Surrogate-model predictions for known or invented materials.

Calculations on Sr8Ir3ScTe4 (R-3m) with ML-r²SCAN+rVV10 yield an imaginary part of the interband dielectric function at 2 eV of 6.7. With ML-r2SCAN, we obtain for Sb$_{4}$Ir$_{3}$OsRh (P2$_{1}$/m, no. 11) an imaginary part of the interband dielectric function at 2 eV of 20. Calculations on Ag3Ga3Al2 (C2/m) with ML-r2SCAN yield an imaginary part of the interband dielectric function at 2 eV of 27. With ML-r2SCAN, we obtain for Hf$_{2}$NbNi (P4/mmm, no. 123) an imaginary part of the interband dielectric function at 2 eV of 20.